Machine-learning estimates, not calculations

Calculations on the 1NN complex of the H_i defect with substitutional Li on the Hf site in ferroelectric orthorhombic HfO2 with ML-predicted HSE06 (remark: shallow levels aren't counted) yield a E(+1/0) − E_VBM of 0.93 eV.